Formula; Space group; System; Method; Remark; Result
amorphous Si79Mg15Al6 oxide; -; -; ML-r2SCAN; a learned potential made the glass; static dielectric constant 4.76
rhombohedral P3ReSi3; R3m, no. 160; Al_Si, in the growth regime where the defect forms most readily; ML-r2SCAN+rVV10 with HSE06 band edges; further charges may be stable; formation energy with Fermi level in mid gap 0.48 eV